Rough figures, taken from calculations and perturbed at random.

Turning to monolayer SnSe stacked on monolayer PbI2, the approximate r2SCAN+rVV10 with HSE06 band edges electron barrier from the lower sheet into the upper amounts to 1.97 eV.
In approximate r2SCAN+rVV10 with HSE06 band edges, the electron barrier from the lower sheet into the upper associated with monolayer ZrSeS stacked on monolayer HfS2 is -0.14 eV.
Applied to monolayer MoS2 stacked on monolayer PbI2, approximate r2SCAN+rVV10 with HSE06 band edges gives the electron barrier from the lower sheet into the upper as 0.49 eV.
Approximate r2SCAN+rVV10 with HSE06 band edges puts the electron barrier from the lower sheet into the upper for monolayer phosphorene stacked on monolayer PdSe2 at about -0.37 eV.
The electron barrier from the lower sheet into the upper for monolayer CaI2 stacked on monolayer SbI3, according to approximate r2SCAN+rVV10 with HSE06 band edges, is about 1.71 eV.
Method: approximate r2SCAN+rVV10 with HSE06 band edges; property: electron barrier from the lower sheet into the upper; structure: monolayer antimonene stacked on monolayer In2Se3-tet; value: 0.44 eV.
Based on approximate r2SCAN+rVV10 with HSE06 band edges, the electron barrier from the lower sheet into the upper for monolayer BiOI stacked on monolayer WS2 is estimated at -0.65 eV.
Method: approximate r2SCAN+rVV10 with HSE06 band edges; property: electron barrier from the lower sheet into the upper; structure: monolayer Mo0.25W0.75S2 stacked on monolayer WSTe; value: -0.87 eV.
In this work, the electron barrier from the lower sheet into the upper for monolayer ZrSe3 stacked on monolayer PtTe2 (remark: unreliable, as it has next to no gap) at the approximate r2SCAN+rVV10 with HSE06 band edges level is -0.9 eV.
